| Crystal | Symmetry | Theory | Result |
|---|---|---|---|
| SrPtAgSn2 | I-4m2 | ML-r2SCAN meta-GGA | plasma frequency ωp 5.3 eV |
| Mg-Cu-Ag compound MgCuAg2 | Cmcm, No. 63 | ML-r2SCAN meta-GGA | plasma frequency ωp 7.8 eV |
| La8Cu2Al | C2/m | ML-r2SCAN meta-GGA | plasma frequency ωp 2.4 eV |
| actinium aluminum sulfide (Ac4AlS3) | R-3m, No. 166 | ML-r2SCAN, from the Fermi surface | ⟨ωp⟩ 2.7 eV |
| Sr4GaSn | C2/c | ML-r2SCAN meta-GGA | plasma frequency ωp 1.8 eV |
| ytterbium nickel hydride (Yb2NiH6) | Fm-3m, No. 225 | ML-r2SCAN meta-GGA | plasma frequency ωp 1.6 eV |
| Co-Ni-Al compound CoNi4Al5 | P63/mmc, No. 194 | ML-r2SCAN meta-GGA | plasma frequency ωp 4.7 eV |
| Mo-Pd-Ni compound MoPd6Ni | P4/mmm, No. 123 | ML-r2SCAN meta-GGA | plasma frequency ωp 3.0 eV |